Properties predicted by machine learning for known or invented materials (not first-principles results).

Y4Nb3BSe6S6 (Pmc21) by ML-r²SCAN+rVV10 -> wavelength of the reflectance dip 502 nm
tetragonal TiVMo2 (P4/mmm) by ML-r2SCAN meta-GGA -> wavelength of the reflectance dip 447 nm
monoclinic BaCd11InPd2 (C2/c) by ML-r2SCAN meta-GGA -> wavelength of the reflectance dip 514 nm
Hf2PtRh (P4/mmm) by ML-r2SCAN meta-GGA -> wavelength of the reflectance dip 440 nm